Surrogate-model predictions

ML-predicted r2SCAN+rVV10 run on Ag(111) with a ZrB2(11-20) overlayer finished: W_sep = 2.4 J m⁻²
ML-predicted r2SCAN+rVV10 run on In(101)/rock salt-type NbN(110) stack (remark: this method has passed no lab check, and failed one on pairs that react) finished: W_sep = 2.1 J m⁻²
ML-predicted r2SCAN+rVV10 run on Pnma Co2Si(101) on Pm-3m YZn(100) finished: W_sep = 3.8 J m⁻²
ML-predicted r2SCAN+rVV10 run on CdP2(110) with a hexagonal GaN(11-20) overlayer finished: W_sep = 0.9 J m⁻²
ML-predicted r2SCAN+rVV10 run on Ge3N4(10-10) with a NbP(101) overlayer (remark: this method failed a lab check: work of separation) finished: W_sep = 2.1 J m⁻²
ML-predicted r2SCAN+rVV10 run on YbSi2(10-11) with a TiB2(0001) overlayer finished: W_sep = 3.8 J m⁻²
ML-predicted r2SCAN+rVV10 run on BaTiF6(11-20) with a VP(10-10) overlayer (remark: this method failed a lab check: work of separation) finished: W_sep = 0.5 J m⁻²
ML-predicted r2SCAN+rVV10 run on Ba3In2O6(001) with a LaMg2(100) overlayer (remark: this method failed a lab check: work of separation) finished: W_sep = 1.6 J m⁻²
ML-predicted r2SCAN+rVV10 run on Nb2GaC(0001) with a Pd(111) overlayer finished: W_sep = 5.4 J m⁻²
ML-predicted r2SCAN+rVV10 run on W(110)/Sn-terminated orthorhombic perovskite-type CaSnO3(010) stack (remark: this method failed a lab check: a work of adhesion's change between two substrates) finished: W_sep = 3.2 J m⁻²
ML-predicted r2SCAN+rVV10 run on Fm-3m InTe(111) on P63/mmc Ru(0001) finished: W_sep = 2.1 J m⁻²
ML-predicted r2SCAN+rVV10 run on Rb2PtCl6(111) with a K2PtCl6(111) overlayer finished: W_sep = 0.3 J m⁻²
ML-predicted r2SCAN+rVV10 run on CrI3(0001) with a CaSO4(001) overlayer finished: W_sep = 0.2 J m⁻²
ML-predicted r2SCAN+rVV10 run on Mo3Si(100) with a ScRh3(100) overlayer finished: W_sep = 5.4 J m⁻²
ML-predicted r2SCAN+rVV10 run on HfN(100) with a TiAl(110) overlayer finished: W_sep = 2.2 J m⁻²
ML-predicted r2SCAN+rVV10 run on Zr5Al3C(10-11) with a PtTe(0001) overlayer finished: W_sep = 1.8 J m⁻²